These calculated values have been blurred a little, so none is exact

aluminum nitride (AlN), Ti-for-Al substitution by approximate HSE06 => transition level above valence band (0/-1) 5.11 eV
alpha-Al2O3 [R-3c], Ca on Al's site next to Ca on Al's site by approximate HSE06 => binding energy (positive if they attract) (Ca_Al(0) + Ca_Al(0) → Ca_Al–Ca_Al(0)) 1.53 eV
ordered Hf0.5Zr0.5O2 [Pc], Ga-Ti pair (Ga_Hf–Ti_Hf), ordered alloy structure by approximate HSE06 => binding energy (positive if they attract) (Ga_Hf(-1) + Ti_Hf(-1) → Ga_Hf–Ti_Hf(-2)) -0.19 eV
zirconium orthosilicate (ZrSiO4) [I4_1/amd], N-P pair (N_O–P_Si) by approximate HSE06 (remark: the host may rearrange around N_O–P_Si(+3)) => transition level above valence band (+3/+2) 1.47 eV
gallium(III) nitride (GaN), B-Li pair (B_Ga–Li_i) by approximate HSE06 => binding energy (positive if they attract) (B_Ga(0) + Li_i(+1) → B_Ga–Li_i(+1)) 0.33 eV
beta-Ga2O3 [C2/m], F on O's site next to Ge on Ga's site by approximate HSE06 => transition level below conduction band (+2/0) 0.44 eV
alpha-quartz silicon dioxide, Al-Mg pair (Al_Si–Mg_Si) by approximate HSE06 => transition level above valence band (-1/-2) 3.71 eV
bixbyite In2O3 [Ia-3], Hf on In's site next to Hf on In's site by approximate HSE06 => binding energy (positive if they attract) (Fermi level at the host's own trapped hole's level) -0.33 eV